ML-HSE predicts that monoclinic SrZr₄O₉ (space group C2/m) has a predicted band-gap energy of 5.2 eV. ML-HSE predicts that RbBa2Sm2TaGeO10 (space group P-1) (remark: 4f levels left out) has a predicted band-gap energy of 5.3 eV. ML-HSE gives triclinic C₉H₉Cl₂N₃O₃S (space group P1̄) a predicted band-gap energy of 4.1 eV. ML-r²SCAN predicts that a (110)-oriented surface of tetragonal MoPt₃Al₈ (space group P4/mmm) has a work function of 4.5 eV.